crystal & symmetry & functional & interband ε2 (1.5 eV) \\
\hline
ZrAgGaAl intermetallic & Pmmm & ML-r2SCAN & 16.4 \\
BaPdIrZn intermetallic & R3m & ML-r2SCAN & 16.1 \\
palladium rhodium phosphide (PdRh4P) & C2/m & ML-r2SCAN & 36.9 \\
iridium palladium arsenide (IrPdAs2) & Pnma & ML-r2SCAN & 23.9 \\
Sc2MgHf intermetallic & Pmmm & ML-r2SCAN & 25.4 \\
PaAl3In3Ge9 & R3m & ML-r2SCAN & 24.8 \\
Zr2Ni4FeAu intermetallic & P-3m1 & ML-r2SCAN & 29.4 \\
TiCrAl6 & P4/mmm & ML-r2SCAN & 27.2 \\